# ML estimates (not first-principles results)

K(OH)Cl·4H2O (P-1) by ML-r2SCAN+rVV10 (remark: without LO-TO splitting) → top zone-centre optical mode 3773 cm-1
GaO6ScZn3(0001) (R3m) by ML-r²SCAN → specific surface energy 1.27 J m⁻²
a-HfZnOx (Hf:Zn = 51:49) by ML-r2SCAN+rVV10 (remark: a learned potential made the glass) → elastic modulus 120 GPa
CdMg2O6Te (P21/c) by ML-r²SCAN (remark: without LO-TO splitting) → top zone-centre optical mode 746 cm-1
NiAs on ZnO(000-1) by ML-r²SCAN → interfacial energy 1.28 J m⁻²
Ga2Rh2Sr (I4/mmm) by ML-r²SCAN → ΔH_f -0.75 eV per atom
Ru (10-11)/ZrSe3 monolayer by ML-r2SCAN+rVV10 → rigid work of separation 2.81 J m⁻²
interface of ZnCdSe (Zn fraction 0.4375) with CdS on a (001) CdTe substrate by ML-HSE06 + SOC (remark: this method failed a lab check) → valence band offset E_v(first layer) − E_v(second layer) 0.40 eV
As6Fe6K2Mg (C2/m) by ML-GGA-PBEsol → bulk modulus K 60 GPa
amorphous Al35Si33P32 oxide by ML-r2SCAN+rVV10 (remark: a learned potential made the glass) → elastic modulus 68 GPa
InAs/In0.1875Al0.1875Ga0.625As0.125Sb0.875 on InP(110) by ML-HSE06 + SOC (remark: this method failed a lab check) → conduction band offset E_c(second layer) − E_c(first layer) 0.78 eV
LiInSn2Te6 (Cc) by ML-HSEsol → static dielectric constant 11.7
amorphous Si51Al29Ti20 oxynitride with 35% N by ML-HSE (remark: a learned potential made the glass) → predicted energy gap including band tails 3.10 eV
Ba18As6Pd2PtN3 (P63/mmc) by ML-HSE → predicted E_g 0.00 eV
B4Cr3DyO12 (R32) by ML-r²SCAN → ε_inf 4.02
monolayer α-In2Se3 (tetrahedral In down) on Os(10-10) by ML-r2SCAN+rVV10 → rigid work of separation 4.05 J m⁻²
interface of KNbO3 with LaAl0.25Sc0.75O3 on a (001) LaScO3 substrate by an ML model of a dielectric-dependent hybrid + SOC (remark: this method failed a lab check) → valence band offset E_v(first layer) − E_v(second layer) 0.25 eV
Cu5Sn (P-62m) by ML-r²SCAN → ω_p 7.15 eV
Al3Ni4Ti (I4/mmm) by ML-r²SCAN → bulk modulus K 176 GPa
interface of LaAl0.75Sc0.25O3 with Ba0.5Sr0.5Hf0.25Ti0.75O3 on a (001) Ca0.5Pb0.5Zr0.5Ge0.5O3 substrate by an ML model of a dielectric-dependent hybrid + SOC (remark: this method failed a lab check) → valence band offset E_v(first layer) − E_v(second layer) -0.02 eV
a-SiTaOx (Si:Ta = 72:28) by ML-r2SCAN+rVV10 (remark: a learned potential made the glass) → mass per unit volume 3.75 g/cm³
Bi5GaSe4 (I4/m), (310) surface by ML-r²SCAN → vacuum work function 4.11 eV
orthorhombic SnWO4 (010) on a t-HfO2 (001) substrate by ML-r2SCAN+rVV10 with HSE06 band edges → valence band offset E_v(film) − E_v(substrate) 3.12 eV
BiTiNbO6 (P312) by ML-r2SCAN+rVV10, without spin-orbit coupling, averaged at 300 K, over all directions → average hole effective mass 0.59 m_e